Rough figures, taken from calculations and perturbed at random

Formula	Symmetry	Case	Functional	Remark	Result
wurtzite GaN	-	C-on-Ga substitution next to the H_i defect	approximate HSE06	-	neutral binding energy 3.6 eV
monoclinic HfO2	P21/c	complex of the S-on-O substitution and Ta on the Hf sublattice at nearest-neighbour separation	approximate HSE06	a level of S_O–Ta_Hf may be missing	pair binding energy for a Fermi level at mid-gap 0.09 eV